Estimates only: a machine-learned model predicted what each named method would give, and no value below is a calculation or measurement. Some random noise has been added.

Q: What is the surrogate r2SCAN interface segregation energy (lowest-energy interface site minus semiconductor bulk site) for an interface between amorphous Ti0.8Si0.2O2 and SiGe(001) containing the Cl_i defect (remark: an idealized interface; a learned potential made the glass)? A: -2.3 eV.
If surrogate r2SCAN is used for a substitutional Bi atom at the Ge(110) face beneath a layer of Be (remark: an idealized interface), the resulting segregation energy (dopant energy at the best interface site minus that inside the semiconductor) is about -0.9 eV.
The segregation energy (minimum dopant energy over interface sites minus its energy within the semiconductor) for an extra B atom between lattice sites at the Ca5Ge3 (relaxed from COD 1525750)/Si(110) interface (remark: an idealized interface), according to surrogate r2SCAN, is -3.8 eV.
The dopant segregation energy (positive if the dopant prefers the semiconductor interior to every interface site) for an interstitial Cr atom at the boundary between Si(001) and a film of ZrGe2 (remark: an idealized interface), according to surrogate r2SCAN, is -1.5 eV.
Here the segregation energy (dopant energy at the best interface site minus that inside the semiconductor) for the Pd interstitial at the CaSi/Ge(110) interface (remark: an idealized interface) is given by surrogate r2SCAN as about -0.93 eV.
In the surrogate r2SCAN description of substitutional B on the Si site where WC meets Si(111) (remark: an idealized interface), the dopant segregation energy (best interface site relative to the semiconductor interior, negative if the interface is preferred) is -0.5 eV.
